Machine-learning estimates, not calculations

surrogate r2SCAN+rVV10 predicts that Fm-3m LuS(100) on Fm-3m SnF3(100) (remark: this method failed a lab check: work of separation) has an interface separation energy of 2.4 J m⁻².
surrogate r2SCAN+rVV10 predicts that monoclinic HfS<sub>3</sub>(001)/tetragonal InGaSb<sub>2</sub>(100) [zincblende (110)] has an interface separation energy of 0.2 J m⁻².
surrogate r2SCAN+rVV10 gives cubic Pd(110)/cubic SrTiO<sub>3</sub>(100) (remark: this method failed a lab check: work of separation) an interface separation energy of 1.7 J m⁻².
surrogate r2SCAN+rVV10 gives Fd-3m YIr2(111) on Pm-3m TiRu(100) an interface separation energy of 4.2 J m⁻².